Surrogate-model predictions

Compound & Theory & Remark & Work of separation per unit area [J/m2] \\
\hline
P42/mnm Ti2N(110) on I41/amd YPO4(100) & surrogate r2SCAN+rVV10 & this method failed a lab check: work of separation & 1.71 \\